Within ML-r2SCAN, tetragonal beryllium orthosilicate (I-42d) is found to have a vibrational free energy at 100 K of 111.2 meV atom⁻¹.

Within ML-r2SCAN, Be4TeO7 (F-43m) is found to have a vibrational free energy at 100 K of 104.4 meV atom⁻¹.

Within ML-r2SCAN, cubic Sr2SiC2O8 (P2_13) is found to have a vibrational free energy at 100 K of 97.6 meV atom⁻¹.

tetragonal La4BaAs4S (I4/mmm) was studied in ML-r2SCAN+rVV10, where its vibrational free energy at 100 K equals 16.8 meV atom⁻¹.

tetragonal MnBa3Se5 (I4/mcm) was studied in ML-r2SCAN+rVV10, where its vibrational free energy at 100 K equals 12.5 meV atom⁻¹.

rhombohedral gallium(III) fluoride was studied in ML-r2SCAN, where its vibrational free energy at 100 K equals 57.5 meV atom⁻¹.

orthorhombic AuCuGeSe3 (Fdd2) was studied in ML-r2SCAN+rVV10, where its vibrational free energy at 100 K equals 17.1 meV atom⁻¹.

tetragonal Li2Ba2TeSF2 (P4mm) was studied in ML-r2SCAN, where its vibrational free energy at 100 K equals 30.5 meV atom⁻¹.

Within ML-r2SCAN, orthorhombic La3NO3 (Pnma) is found to have a vibrational free energy at 100 K of 41.6 meV atom⁻¹.

tetragonal AlNi6Ge (P4/mmm) was studied in ML-r2SCAN, where its vibrational free energy at 100 K equals 37.9 meV atom⁻¹.

Cd12Zn3SnS16 (P-1) was studied in ML-r2SCAN, where its vibrational free energy at 100 K equals 25.2 meV atom⁻¹.

Within ML-r2SCAN, NbCu3 (Amm2) is found to have a vibrational free energy at 100 K of 28.3 meV atom⁻¹.

Within ML-r2SCAN+U, Li6CdCl8 (I41/amd) is found to have a vibrational free energy at 100 K of 29.7 meV atom⁻¹.

Within ML-r2SCAN, monoclinic radium carbonate (P2_1/m) is found to have a vibrational free energy at 100 K of 88.4 meV atom⁻¹.

Within ML-r2SCAN, NaP4N7 (Pnma) is found to have a vibrational free energy at 100 K of 111.1 meV atom⁻¹.

orthorhombic SnIn7Ta8O20 (Immm) was studied in ML-r2SCAN, where its vibrational free energy at 100 K equals 52.7 meV atom⁻¹.

Within ML-r2SCAN+U, monoclinic FeMnBiBaTe6 (Pc) is found to have a vibrational free energy at 100 K of 6.8 meV atom⁻¹.

AgScSiSe4 (P-1) was studied in ML-r2SCAN, where its vibrational free energy at 100 K equals 24.8 meV atom⁻¹.

Within ML-r2SCAN, tetragonal Sr8P5Cl (I-4) is found to have a vibrational free energy at 100 K of 21.1 meV atom⁻¹.

monoclinic TiMn3P2O9 (C2) was studied in ML-r2SCAN+U, where its vibrational free energy at 100 K equals 78.6 meV atom⁻¹.

Mg3PtO2(BO3)2 (C2/m) was studied in ML-r2SCAN+U, where its vibrational free energy at 100 K equals 95.2 meV atom⁻¹.

Within ML-r2SCAN+rVV10, orthorhombic Fe2CsS3 (Cmcm) is found to have a vibrational free energy at 100 K of 31.5 meV atom⁻¹.

Within ML-r2SCAN, tetragonal TiPr2S5 (I4cm) is found to have a vibrational free energy at 100 K of 33.4 meV atom⁻¹.

Within ML-r2SCAN+U, triclinic CeB2O4Cl (P-1) is found to have a vibrational free energy at 100 K of 96.5 meV atom⁻¹.